Estimates, from a fitted model

Columns: ML-estimated elastic constant c44 [GPa]; ML-estimated thermal conductivity [W m⁻¹ K⁻¹]
Fe0.51Mn0.49 = 140 27.1
Ga4Cu9 = 53 80
Hf0.9Ta0.1B12 = 250 43.9
selenium monoxide (SeO) = 12 3.74
Cs2Li3Cl5 = 9 0.83
Sr4F6O = 36 2.70
Cr3Sb = 62 5.8
InZn2 = 19 88